Estimates, from a fitted model

For each compound: ML-estimated formation enthalpy [eV/atom]; ML-estimated compression modulus [GPa]; ML-estimated thermal conductivity [W/m·K]; ML-estimated shear modulus [GPa]
Br21K3Lu3Rb6Sm | -2.12 14 0.56 7.1
CrO4 | -1.07 14 3.6 8.0
Al2BeH8 | -0.03 14 7.9 12.3
Ba2GaH3O5 | -2.15 55 1.6 24.6
Li8SiTe6 | -0.95 24 1.4 11.3
SrB2 | -0.27 100 34 77
Ca4PrFe2As8 | -0.92 61 1.2 33.0
FGaMnNiO4 | -2.00 150 3.9 72
BaBrHO | -2.26 29 1.6 12.7
Y3V2 | 0.02 59 2.7 21.9
Cr0.1W0.9 | 0.01 300 90 154
Y1.152Ho0.768Ru2Se6.88 | -1.11 80 1.3 38.1
SrCe0.96Y0.04O2.975 | -3.53 110 3.3 57
Sb4S5 | -0.29 25 1.2 14.9
Rh2Sc | -0.66 180 22 71
MgSe6V2 | -0.82 42 2.0 18.4
GdO3Rh | -2.45 190 4.8 79
Ga0.99As0.01 | -0.06 60 41 34.5
AuO3Tb [Pnma] | -2.07 140 3.7 59
La2Mg | -0.10 30 9 15.3
Be5Lu [P6/mmm] | -0.19 110 50 96
Rh2Se3 | -0.46 120 4.0 56
Li17P4 | -0.61 30 21 28.2
Na2Sc3S2I3O8 | -2.26 34 1.7 17.4
CoF5Sc | -3.38 64 2.8 36.0
Ge3Y | -0.53 78 20 43.0
AlBr4K | -1.67 10 0.58 5.0
Al3Cu6Sn4 | -0.09 90 67 41.3
Au2MnO4 [Fd-3m] | -0.83 140 4.0 41.4
H11LaSn2 | 0.01 20 1.9 15.3
AsCu2HS5 [P2_1/c] | -0.19 36 1.6 18.4
FTa [Cccm] | -1.40 110 16 46.7